ML estimates (not first-principles results)

ML-r²SCAN predicts that CaSm₂Ti₃Ni₃Rh₃ [I4mm] has a real part of the dielectric constant at a wavelength of 633 nm of 1.9. ML-r²SCAN gives BaMg₅P₄ [P3̄m1] a Debye temperature θD from the average phonon frequency of 417 K.